Estimates for ideal, clean interfaces

When Ni3Se2(10-11) [R32] on top of Ba2ZrO4(001) [I4/mmm] is calculated with estimated r2SCAN+rVV10 (remark: this method failed a lab check: work of separation), the interface separation energy is 0.91 J/m2.

We ran estimated r2SCAN+rVV10 on a Sr(001) coating on Sc2Si2O7(110) (remark: this method failed a lab check: a work of adhesion's change between two substrates) and found that its work of interfacial separation per unit area is 0.71 J/m2.

When Fm-3m PrH2(110) on I4/mmm Y2BiO2(101) is calculated with estimated r2SCAN+rVV10, the interface separation energy is 1.18 J/m2.

We ran estimated r2SCAN+rVV10 on Pd3Sn(100) [Pm-3m] on top of RuO2(110) [P42/mnm] and found that its interface separation energy is 1.86 J/m2.

When VP(10-10) [P63/mmc] on top of NdS(100) [Fm-3m] is calculated with estimated r2SCAN+rVV10, the interface separation energy is 1.42 J/m2.

When TiAlN2(001) [P4/mmm] [rock salt (100)] on top of FeCo(110) [Pm-3m] is calculated with estimated r2SCAN+rVV10, the interface separation energy is 3.02 J/m2.

When AgCoO2(0001) [P63/mmc] on top of SnO2(101) [P42/mnm] is calculated with estimated r2SCAN+rVV10, the interface separation energy is 1.89 J/m2.

When CoSn2(110) [I4/mcm] on top of MgSe(100) [Fm-3m] is calculated with estimated r2SCAN+rVV10 (remark: this method failed a lab check: work of separation), the interface separation energy is 0.41 J/m2.

We ran estimated r2SCAN+rVV10 on Pm-3m SrTiO3(100) on I4/mmm BaO2(001) and found that its interface separation energy is 1.44 J/m2.

We ran estimated r2SCAN+rVV10 on W(111) [Im-3m] on top of KF(100) [Fm-3m] (remark: this method failed a lab check: work of separation) and found that its interface separation energy is 0.7 J/m2.

When F-43m AlSb(100) on R-3m Ca2AsI(10-14) is calculated with estimated r2SCAN+rVV10, the interface separation energy is 1.04 J/m2.

When TbMg(110) [Pm-3m] on top of Ti5Si3(10-10) [P63/mcm] is calculated with estimated r2SCAN+rVV10, the interface separation energy is 2.77 J/m2.